Estimates for ideal, clean interfaces

[ML-predicted r2SCAN+rVV10] Pnnm CrB4(101) on Fd-3m SrPd2(100): work of separation = 2.9 J m⁻²
[ML-predicted r2SCAN+rVV10] Fm-3m Ca(100) on P-3m1 Ho2O2Se(01-11) (remark: this method failed a lab check: work of separation): work of separation = 1.7 J m⁻²
[ML-predicted r2SCAN+rVV10] magnesium ditelluride (100) with a Mo3Ge(100) overlayer (remark: this method failed a lab check: work of separation): work of separation = 2.4 J m⁻²
[ML-predicted r2SCAN+rVV10] lutetium(10-10) with a Ta2Ni(110) overlayer: work of separation = 3.9 J m⁻²
[ML-predicted r2SCAN+rVV10] NbRu(110) with a Ti5Si4(001) overlayer: work of separation = 4.2 J m⁻²
[ML-predicted r2SCAN+rVV10] Ba2ZrS4(001) with a vanadium dihydride (111) overlayer (remark: this method failed a lab check: work of separation): work of separation = 0.6 J m⁻²
[ML-predicted r2SCAN+rVV10] argon(111) with a tungsten mononitride (0001) overlayer (remark: this method failed a lab check: work of separation): work of separation = 0.4 J m⁻²
[ML-predicted r2SCAN+rVV10] aluminum arsenide (100) with a LaZn5(10-10) overlayer (remark: this method failed a lab check: work of separation): work of separation = 2.1 J m⁻²